amorphous P47La22B20Ge11 oxide / ML-r²SCAN with HSE06's shift (remark: a learned potential made the glass; this method failed a lab check) / estimated Tauc optical gap 6.62 eV
glassy hafnium silicon aluminum oxynitride (Hf0.67Si0.26Al0.07O0.962N0.669) / ML-r²SCAN with HSE06's shift (remark: a learned potential made the glass; this method failed a lab check) / estimated Tauc optical gap 3.77 eV
glassy Hf0.66Ba0.34Ox / ML-r²SCAN with HSE06's shift (remark: a learned potential made the glass; this method failed a lab check) / estimated Tauc optical gap 5.40 eV
glassy P0.71Sn0.16Te0.13 / ML-r²SCAN with HSE06's shift (remark: a learned potential made the glass; this method failed a lab check) / estimated Tauc optical gap 0.63 eV
glassy Se0.68Sb0.23As0.09 / ML-r²SCAN with HSE06's shift (remark: a learned potential made the glass; this method failed a lab check) / estimated Tauc optical gap 1.29 eV
glassy Hf0.8Ge0.08Ta0.07Si0.05Ox / ML-r²SCAN with HSE06's shift (remark: a learned potential made the glass; this method failed a lab check) / estimated Tauc optical gap 5.24 eV
glassy Bi0.8K0.14W0.06Ox / ML-r²SCAN with HSE06's shift (remark: a learned potential made the glass; this method failed a lab check) / estimated Tauc optical gap 3.05 eV
amorphous Ba47Ti37Hf16 oxide / ML-r²SCAN with HSE06's shift (remark: a learned potential made the glass; this method failed a lab check) / estimated Tauc optical gap 4.80 eV
glassy ScBAlOx (Sc:B:Al = 84:14:2) / ML-r²SCAN with HSE06's shift (remark: a learned potential made the glass; this method failed a lab check) / estimated Tauc optical gap 5.50 eV
glassy barium aluminum oxynitride (Ba0.72Al0.28O1.008N0.088) / ML-r²SCAN with HSE06's shift (remark: a learned potential made the glass; this method failed a lab check) / estimated Tauc optical gap 3.33 eV
glassy Hf0.51Zr0.37La0.12Ox / ML-r²SCAN with HSE06's shift (remark: a learned potential made the glass; this method failed a lab check) / estimated Tauc optical gap 5.28 eV
amorphous B46Si31Al23 oxynitride with 50% N / ML-r²SCAN with HSE06's shift (remark: a learned potential made the glass; this method failed a lab check) / estimated Tauc optical gap 4.99 eV
glassy tellurium zirconium oxynitride (Te0.68Zr0.32O0.8N0.8) / ML-r²SCAN with HSE06's shift (remark: a learned potential made the glass; this method failed a lab check) / estimated Tauc optical gap 2.58 eV
GeSeS glass (atomic ratio Ge:Se:S = 17:65:18) / ML-r²SCAN with HSE06's shift (remark: a learned potential made the glass; this method failed a lab check) / estimated Tauc optical gap 1.81 eV
glassy silicon phosphorus oxynitride (Si0.93P0.07O0.436N1.066) / ML-r²SCAN with HSE06's shift (remark: a learned potential made the glass; this method failed a lab check) / estimated Tauc optical gap 4.84 eV
glassy S0.75Ge0.22Ga0.03 / ML-r²SCAN with HSE06's shift (remark: a learned potential made the glass; this method failed a lab check) / estimated Tauc optical gap 2.37 eV